Predictions of a model fitted to DFT for materials that may not exist:

Q: What does ML-r2SCAN give for Al$_{2}$PdH$_{2}$ in #1?
A: The average elastic wave velocity v$_{m}$ is 3.25 km s⁻¹.

Task: estimate the ML-r2SCAN result for Ca2MgZn3Ge4 in P-4m2.
Answer: average elastic wave velocity v$_{m}$ 2.88 km s⁻¹

Q: What does ML-r2SCAN give for LaP$_{2}$ in #139?
A: The average elastic wave velocity v$_{m}$ is 3.24 km s⁻¹.

Q: What does ML-r2SCAN give for TbAlSi in P4/nmm?
A: The average elastic wave velocity v$_{m}$ is 3.53 km s⁻¹.

Q: What does ML-r2SCAN give for Zn$_{2}$Cu$_{3}$Si in #166?
A: The average elastic wave velocity v$_{m}$ is 3.22 km s⁻¹.

Task: estimate the ML-r2SCAN result for Er$_{2}$YbS$_{4}$ in #62.
Answer: average elastic wave velocity v$_{m}$ 2.69 km s⁻¹

Task: estimate the ML-r2SCAN result for Y$_{2}$Al$_{3}$GaIr$_{2}$ in #63.
Answer: average elastic wave velocity v$_{m}$ 2.62 km s⁻¹

Q: What does ML-r2SCAN give for Ca$_{2}$AlPd$_{3}$Ge$_{4}$ in #115?
A: The average elastic wave velocity v$_{m}$ is 2.30 km s⁻¹.

Q: What does ML-r2SCAN give for K$_{2}$ZrSe$_{3}$ in #62?
A: The average elastic wave velocity v$_{m}$ is 1.99 km s⁻¹.

Task: estimate the ML-r²SCAN+rVV10 result for monoclinic Cu2ZnBaTe2Se2 in C2.
Answer: average elastic wave velocity v$_{m}$ 1.76 km s⁻¹

Task: estimate the ML-r²SCAN+rVV10 result for LiLa4Sm4NiSb10 in R-3m.
Answer: average elastic wave velocity v$_{m}$ 2.27 km s⁻¹

Q: What does ML-r2SCAN give for KZnVO$_{4}$ in #63?
A: The average elastic wave velocity v$_{m}$ is 2.90 km s⁻¹.

Q: What does ML-r2SCAN give for BaY$_{4}$Au$_{5}$ in #143?
A: The average elastic wave velocity v$_{m}$ is 1.73 km s⁻¹.

Q: What does ML-r2SCAN give for Sc$_{3}$Co$_{2}$ in #12?
A: The average elastic wave velocity v$_{m}$ is 2.83 km s⁻¹.

Task: estimate the ML-r2SCAN result for Ag8Te in P-62m.
Answer: average elastic wave velocity v$_{m}$ 1.61 km s⁻¹

Task: estimate the ML-r2SCAN result for Ca2Mn12Si7 in P-6.
Answer: average elastic wave velocity v$_{m}$ 3.86 km s⁻¹

Task: estimate the ML-r2SCAN result for SO$_{3}$ in #14.
Answer: average elastic wave velocity v$_{m}$ 2.23 km s⁻¹

Task: estimate the ML-r2SCAN result for NaIO$_{4}$ in #62.
Answer: average elastic wave velocity v$_{m}$ 2.12 km s⁻¹

Task: estimate the ML-r2SCAN result for ZrTaMoPt in #216.
Answer: average elastic wave velocity v$_{m}$ 2.72 km s⁻¹

Task: estimate the ML-r2SCAN result for V$_{4}$PdZn$_{3}$ in #123.
Answer: average elastic wave velocity v$_{m}$ 3.13 km s⁻¹

Q: What does ML-r2SCAN give for GaAgAl$_{2}$ in #123?
A: The average elastic wave velocity v$_{m}$ is 2.12 km s⁻¹.

Task: estimate the ML-r2SCAN result for BaAuSn$_{2}$ in #63.
Answer: average elastic wave velocity v$_{m}$ 1.93 km s⁻¹

Task: estimate the ML-r2SCAN result for BaCaNi$_{2}$Sn$_{4}$ in #38.
Answer: average elastic wave velocity v$_{m}$ 2.38 km s⁻¹

Q: What does ML-r2SCAN give for Ti3Rh2Al in P4/mmm?
A: The average elastic wave velocity v$_{m}$ is 3.48 km s⁻¹.